glassy Sb–Te–S (46 at.% Sb, 29 at.% Te and 25 at.% S) by ML-r2SCAN+rVV10 (remark: a learned potential made the glass) => density 5.3 g cm⁻³
amorphous Ta47Zr26Si18Hf9 oxide by ML-r2SCAN+rVV10 (remark: a learned potential made the glass) => density 6.3 g cm⁻³
amorphous Co55Al12B24Bi9 by ML-r²SCAN (remark: a learned potential made the glass) => density 8.0 g cm⁻³
glassy InSiZnOx (In:Si:Zn = 78:18:4) by ML-r2SCAN+rVV10 (remark: a learned potential made the glass) => density 6.1 g cm⁻³
glassy Ti0.5Zr0.29La0.21Ox by ML-r2SCAN+rVV10 (remark: a learned potential made the glass) => density 5.0 g cm⁻³
amorphous Zr64Ta24Si6Cu6 by ML-r²SCAN (remark: a learned potential made the glass) => density 8.6 g cm⁻³
a-Fe–Si–B (79 at.% Fe, 3 at.% Si and 18 at.% B) by ML-r²SCAN (remark: a learned potential made the glass) => density 7.3 g cm⁻³
glassy Sr0.62Zr0.38Ox by ML-r2SCAN+rVV10 (remark: a learned potential made the glass) => density 4.7 g cm⁻³
amorphous Si73Y27 oxynitride with 36% N by ML-r2SCAN+rVV10 (remark: a learned potential made the glass) => density 3.5 g cm⁻³
amorphous Sb55Te19Se26 by ML-r2SCAN+rVV10 (remark: a learned potential made the glass) => density 5.8 g cm⁻³
amorphous Ta77Si18Ge5 oxide by ML-r2SCAN+rVV10 (remark: a learned potential made the glass) => density 6.4 g cm⁻³
amorphous Fe31Co13Ni46B10 by ML-r²SCAN (remark: a learned potential made the glass) => density 8.3 g cm⁻³
glassy W–P–C (42 at.% W, 9 at.% P and 49 at.% C) by ML-r²SCAN (remark: a learned potential made the glass) => density 12.2 g cm⁻³
glassy B0.41Si0.26Al0.17Ge0.16Ox by ML-r2SCAN+rVV10 (remark: a learned potential made the glass) => density 2.4 g cm⁻³
a-Ni–Nb (57 at.% Ni and 43 at.% Nb) by ML-r²SCAN (remark: a learned potential made the glass) => density 8.8 g cm⁻³
amorphous Hf57Si23Al20 oxynitride with 28% N by ML-r2SCAN+rVV10 (remark: a learned potential made the glass) => density 7.2 g cm⁻³
glassy Hf0.5Ba0.21Nb0.15Ti0.14Ox by ML-r2SCAN+rVV10 (remark: a learned potential made the glass) => density 6.9 g cm⁻³
glassy Ti–As–Se (26 at.% Ti, 17 at.% As and 57 at.% Se) by ML-r2SCAN+rVV10 (remark: a learned potential made the glass) => density 4.4 g cm⁻³
a-Co–Zr–Fe (75 at.% Co, 16 at.% Zr and 9 at.% Fe) by ML-r²SCAN (remark: a learned potential made the glass) => density 8.3 g cm⁻³
amorphous Hf28Al28Y25Zr19 oxide by ML-r2SCAN+rVV10 (remark: a learned potential made the glass) => density 6.1 g cm⁻³
amorphous Ge40Ga9Te51 by ML-r2SCAN+rVV10 (remark: a learned potential made the glass) => density 5.5 g cm⁻³
amorphous Co83Fe7Zr5B5 by ML-r²SCAN (remark: a learned potential made the glass) => density 8.5 g cm⁻³
amorphous Zr48La43Nb9 oxide by ML-r2SCAN+rVV10 (remark: a learned potential made the glass) => density 5.8 g cm⁻³
a-Co–Fe–B (71 at.% Co, 14 at.% Fe and 15 at.% B) by ML-r²SCAN (remark: a learned potential made the glass) => density 8.3 g cm⁻³